Surrogate-model predictions

Compound  Method  Remark  Work of separation [J/m²]
P63/mmc C(0001) on Pm-3n Nb3Ge(111)  ML-r²SCAN+rVV10  -  0.9
fcc Al(100)/cubic ZnS(100) stack  ML-r²SCAN+rVV10  this method failed a lab check: work of separation  0.9
Pm-3m PrHg(110) on R-3 MgTiO3(01-12)  ML-r²SCAN+rVV10  this method failed a lab check: work of separation  1.2
hexagonal MoC(10-10)/orthorhombic BiInO3(110) stack  ML-r²SCAN+rVV10  this method failed a lab check: work of separation  1.2